Estimates for ideal, clean interfaces

{"formula": "rhombohedral RbPrSe2(10-11) on rhombohedral RbNdSe2(10-11)", "xc": "surrogate r²SCAN+rVV10", "work of interfacial separation [J/m²]": 0.94}
{"formula": "tetragonal Sn(100) on cubic ZnCr2O4(110)", "xc": "surrogate r²SCAN+rVV10", "remark": "this method failed a lab check: work of separation", "work of interfacial separation [J/m²]": 1.19}
{"formula": "cubic MgPd(100) on cubic YZn(100)", "xc": "surrogate r²SCAN+rVV10", "work of interfacial separation [J/m²]": 3.61}
{"formula": "cubic PbTe(100) on tetragonal BiOBr(001)", "xc": "surrogate r²SCAN+rVV10", "work of interfacial separation [J/m²]": 0.3}